| Compound | Space group | Case | Functional | Remark | Result |
|---|---|---|---|---|---|
| rubidium selenide (Rb2Se2) | P-62m | P-for-Se substitution | ML-r2SCAN+rVV10 with HSE06 band edges | further charges may be stable | (0/−1) level relative to the valence band maximum 1.59 eV |
| CoNiSn6 | C2/m | - | ML-r²SCAN | - | electrical resistivity at 300 K 33.3 micro-ohm cm |
| Au-Ru-Sn compound AuRuSn2 | Fm-3m | (110) face | ML-PBEsol | - | work function φ 4.57 eV |
| zirconium technetium mercury chloride (ZrTcHg4Cl12) | Pbcm | - | ML-HSE06 | - | estimated VBM–CBM gap 2.35 eV |
| glassy Hf0.73Al0.27OxNy (N/(N+O) = 0.77) | - | - | ML-r2SCAN+rVV10 | a learned potential made the glass | ρ 8.79 g/cm^3 |
| SrZn7Te8 | F-43m | Sr migration by the interstitial mechanism, charge: 2, path: the easiest | ML-r2SCAN on a learned potential's paths | - | migration barrier 0.72 eV |
| B2LiCrF6 | R-3m | - | ML-HSE06 | - | ε_∞ 2.16 |
| LaSiBi | Cmcm | - | ML-vdW-DF-cx | - | estimated VBM–CBM gap 0.00 eV |
| glassy Ga0.6Al0.22Zn0.12In0.06O1.44 | - | - | ML-r²SCAN | a learned potential made the glass | static dielectric constant 11.0 |
| fcc Cu | - | N at infinite dilution | ML-r²SCAN | - | impurity solution energy relative to its pure element 2.05 eV |
| Sc5Si3 on Si(110) | - | - | ML-r2SCAN with HSE06 band edges | this method failed a lab check | n-type Schottky barrier height 0.26 eV |
| Zr-Ni-Co compound Zr2NiCo | P-3m1 | (10-12) face | ML-r²SCAN | - | work function φ 3.75 eV |
| ScTi2W | Fm-3m | (210) surface | ML-r²SCAN | - | work function φ 3.46 eV |
| LiAsO4·3H2O | P63mc | - | ML-r2SCAN and r2SCAN+rVV10 | - | ε_s 5.24 |
| GaAl3P4 | P-43m | temperature: 300 | ML-r²SCAN | - | average lattice thermal conductivity κ_L at 300 K without isotope scattering (Boltzmann transport equation, r2SCAN) 53 W m⁻¹ K⁻¹ |
| Al12Te6As4O39 | P-1 | H at an interstitial site | an ML model of the study of a defect (r2SCAN+rVV10, against HSE06's band edges) | further charges may be stable | defect formation energy at mid-gap under the most favorable growth conditions 0.73 eV |